crystal	space group	theory	estimated bandgap [eV]
CoF₇La	P2₁/c, monoclinic	ML-r²SCAN+U	2.20
Mo₃O₁₈Sr₈Zn	P1, triclinic	ML-r²SCAN	2.45